- BeHf6N4 in C2/m: ML-r²SCAN ΔE_f -1.40 eV per atom
- Mn3Co in Imm2: ML-r²SCAN predicted energy gap 0.00 eV
- indium gallium aluminum antimonide InGaAlSb3 in Imm2, No. 44, Mg incorporated on the In sublattice (MgIn), at the allowed chemical potentials that minimize its formation energy: ML-r²SCAN+rVV10 with HSE06 band edges (remark: further charges may be stable) defect formation energy with E_F halfway between the VBM and CBM 0.21 eV
- a-Ti0.47Ta0.39La0.14Ox: ML-r²SCAN+rVV10 (remark: a learned potential made the glass) formation energy -3.27 eV per atom
- GaSnF5 in Immm: ML-r²SCAN electron effective mass m* 0.73 mₑ
- Sr0.5Pb0.5TiO3/YLuO3 interface, pseudomorphic on SrSnO3(001): an ML model of a dielectric-dependent hybrid with spin–orbit coupling (remark: this method failed a lab check) valence band step from YLuO3 to Sr0.5Pb0.5TiO3 0.55 eV
- intermetallic PrAg2Al in Fm-3m, No. 225: ML-r²SCAN plasma frequency ω_p 4.37 eV
- calcium zinc nitride Ca2ZnN2 in I4/mmm, No. 139, Ag incorporated on the Zn sublattice (AgZn): ML-HSE06 (remark: further charges may be stable) (1−/0) charge transition level above the VBM 0.85 eV
- Zn8MnAl15O32 in C2/m: ML-r²SCAN (remark: without LO-TO splitting) highest optical phonon frequency at Γ 801 cm-1
- AlBiO6RhY in P-1, No. 2: ML-r²SCAN+U and PBEsol+U ε(0) 26.1
- ScAlCO(01-12) deposited on Sr3V2O8(0001): ML-r²SCAN+rVV10 with HSE06 band edges valence band step from Sr3V2O8 to ScAlCO 4.58 eV
- molybdenum silver carbide Mo3AgC in Pm-3m, No. 221: ML-r²SCAN plasma frequency ω_p 4.78 eV
- CSi in P63mc, No. 186, vanadium incorporated on the Si sublattice: ML-r²SCAN with HSE06 band edges (remark: further charges may be stable) (1−/0) charge transition level above the VBM 2.26 eV
- strontium calcium silicide SrCaSi in P4/nmm, No. 129: ML-HSE06 predicted energy gap 0.75 eV
- MgTe/In0.25Al0.75As0.875P0.125 interface, pseudomorphic on InAs0.6875P0.3125(001): ML-HSE06 with spin–orbit coupling (remark: this method failed a lab check) conduction band step from MgTe to In0.25Al0.75As0.875P0.125 -0.75 eV
- Ta11Al4 in P42/mnm, (113) surface: ML-r²SCAN surface energy γ 2.61 J/m2